Task: estimate the ML-r²SCAN result for TiRhZn (P-62m).
Answer: ρλ along the worst axis 26 ×10⁻¹⁶ Ω m²

Q: What does ML-r²SCAN give for Ba$_7$Ga$_4$Ge$_9$ (Fmm2)?
A: The ρλ along the worst axis is 108 ×10⁻¹⁶ Ω m².

Task: estimate the ML-r²SCAN result for Ta$_4$RuB (P4/mcc).
Answer: ρλ along the worst axis 22 ×10⁻¹⁶ Ω m²

Q: What does ML-r²SCAN give for Co$_2$Ni$_6$Rh (P6/mmm)?
A: The ρλ along the worst axis is 10 ×10⁻¹⁶ Ω m².

Task: estimate the ML-r²SCAN result for YGaCuRhS$_2$ (Cmc2$_1$).
Answer: ρλ along the worst axis 105 ×10⁻¹⁶ Ω m²

Q: What does ML-r²SCAN give for NiRuRh$_4$ (Pmmm)?
A: The ρλ along the worst axis is 8 ×10⁻¹⁶ Ω m².

Q: What does ML-r²SCAN give for Cu$_3$MnSe$_4$ (I$\bar{4}$2m)?
A: The ρλ along the worst axis is 18 ×10⁻¹⁶ Ω m².

Q: What does ML-r²SCAN give for Pd8AuAs2 (C2/m)?
A: The ρλ along the worst axis is 19 ×10⁻¹⁶ Ω m².

Q: What does ML-r²SCAN give for Ca$_2$Fe$_4$Zn$_{13}$ (R3m)?
A: The ρλ along the worst axis is 30 ×10⁻¹⁶ Ω m².

Task: estimate the ML-r²SCAN result for Mg6Zr18VRu6 (Cmc21).
Answer: ρλ along the worst axis 49 ×10⁻¹⁶ Ω m²

Q: What does ML-r²SCAN give for Sr$_3$Al$_7$Bi$_4$ (C2/m)?
A: The ρλ along the worst axis is 53 ×10⁻¹⁶ Ω m².

Q: What does ML-r²SCAN give for NbVRu$_6$ (P4/mmm)?
A: The ρλ along the worst axis is 7 ×10⁻¹⁶ Ω m².

Task: estimate the ML-r²SCAN result for Y5Sn3 (P63/mcm).
Answer: ρλ along the worst axis 57 ×10⁻¹⁶ Ω m²

Q: What does ML-r²SCAN give for IrPdSn$_2$ (P2$_1$/m)?
A: The ρλ along the worst axis is 27 ×10⁻¹⁶ Ω m².

Q: What does ML-r²SCAN+rVV10 give for Rb$_{10}$Sc$_2$Cd$_2$O$_5$ (C2/m)?
A: The ρλ along the worst axis is 455 ×10⁻¹⁶ Ω m².

Q: What does ML-r²SCAN give for CaSrRu$_2$Sb$_2$ (P4mm)?
A: The ρλ along the worst axis is 36 ×10⁻¹⁶ Ω m².